amorphous Bi/Ti-doped ZrO₂ (9 cation % Bi and 4 cation % Ti); ML-r²SCAN+rVV10 (remark: a learned potential made the glass); gravimetric density: 5.80 g cm⁻³
a-Ti-Sr-Zr-Y-O (cation ratio Ti:Sr:Zr:Y = 67:17:8:8); ML-r²SCAN+rVV10 (remark: a learned potential made the glass); elastic modulus: 105 GPa
BiAs₇O₁₉ (No. 182); ML-r²SCAN (remark: without LO-TO splitting); top zone-centre optical mode: 922 1/cm
Tl₃Mg₂PaSe₆ (No. 12); ML-r²SCAN+rVV10; estimated energy gap: 1.25 eV
a-Ge-Ta-Ti-O (cation ratio Ge:Ta:Ti = 48:28:24); ML-r²SCAN+rVV10 (remark: a learned potential made the glass); formation energy E_f: -2.46 eV atom⁻¹
amorphous Si55Ca31Ni14 oxide; ML-r²SCAN with HSE06's shift (remark: a learned potential made the glass; this method failed a lab check); estimated Tauc-plot optical bandgap: 5.34 eV
Zn₃Mo₂O₉ (No. 11), point defect Hᵢ; ML-DD-RSH-CAM (remark: further charges may be stable); charge-state transition level (0/-1) referenced to the VBM: 5.63 eV
CaBe₃Se₄ (No. 115), point defect Li_Be; ML-r²SCAN+rVV10 with HSE06 band edges (remark: further charges may be stable); charge-state transition level (0/-1) referenced to the VBM: 0.47 eV